# Estimates from a network trained on simulations for materials that may not exist (not calculations)

When orthorhombic V-Rh-Ir compound V2RhIr5 (Amm2) is calculated with ML-r2SCAN meta-GGA, the vibrational contribution to the free energy at 298 K is -15 meV atom⁻¹.

We ran ML-r2SCAN+rVV10 with HSE06 band edges on P6/mmm YSi2(10-10) on Fm-3m SrF2(110) (remark: this method failed a lab check) and found that its barrier height Φ_Bp is 6.30 eV.

We ran ML-r2SCAN meta-GGA on monoclinic Mn-Pt-Zn compound MnPt2Zn6 (C2/m) and found that its C_abs/V of a small sphere in water (700–1350 nm) is 4.24 μm²/μm³.

We ran ML-r2SCAN+rVV10 on Ho3SbTeS (C2/m) and found that its calculated density is 8.32 g cm⁻³.